According to ML-r²SCAN+rVV10 with HSE06 band edges, monolayer Bi2Te3 on Zn(0001) (remark: this method failed a lab check) has a barrier height Φ_Bn of -0.7 eV.
According to ML-r²SCAN+rVV10 with HSE06 band edges, SnS monolayer in contact with Zn(0001) (remark: this method failed a lab check) has a barrier height Φ_Bn of 0.9 eV.
According to ML-r²SCAN+rVV10 with HSE06 band edges, ZrNCl monolayer in contact with Ti(11-20) (remark: this method failed a lab check) has a barrier height Φ_Bn of -0.2 eV.
According to ML-r²SCAN+rVV10 with HSE06 band edges, MoSi2N4 monolayer in contact with Td-MoTe2 (remark: this method failed a lab check) has a barrier height Φ_Bn of 1.0 eV.
At the ML-r²SCAN+rVV10 with HSE06 band edges level, SnS2 monolayer in contact with TiN(110) (remark: this method failed a lab check) shows a barrier height Φ_Bn of 0.4 eV.
At the ML-r²SCAN+rVV10 with HSE06 band edges level, SnSe monolayer in contact with PtTe (remark: this method failed a lab check) shows a barrier height Φ_Bn of 1.2 eV.
According to ML-r²SCAN+rVV10 with HSE06 band edges, SnS2 monolayer in contact with ZrTe2 (remark: this method failed a lab check) has a barrier height Φ_Bn of 0.3 eV.
According to ML-r²SCAN+rVV10 with HSE06 band edges, Bi2Se3 monolayer in contact with Tl(0001) (remark: this method failed a lab check) has a barrier height Φ_Bn of -0.9 eV.
At the ML-r²SCAN+rVV10 with HSE06 band edges level, monolayer BiOCl on Tl(0001) (remark: this method failed a lab check) shows a barrier height Φ_Bn of -0.4 eV.
At the ML-r²SCAN+rVV10 with HSE06 band edges level, ZrNCl monolayer in contact with Ir(111) (remark: this method failed a lab check) shows a barrier height Φ_Bn of 0.5 eV.
According to ML-r²SCAN+rVV10 with HSE06 band edges, phosphorene monolayer in contact with VTe2 (remark: this method failed a lab check) has a barrier height Φ_Bn of 1.0 eV.
According to ML-r²SCAN+rVV10 with HSE06 band edges, SnSe monolayer in contact with ZrSiSe (remark: this method failed a lab check) has a barrier height Φ_Bn of 1.4 eV.